Machine-learning estimates for real and hypothetical materials:

Q: What does ML-r2SCAN+rVV10 give for Pd(001)/ruthenium diboride-type OsB2(110) (remark: this method failed a lab check)?
A: The work of separation W_sep is 4.15 J/m^2.

Q: What does ML-DFT (PBEsol) give for PrIr3As2 (space group P6/mmm)?
A: The elastic shear modulus is 78 GPa.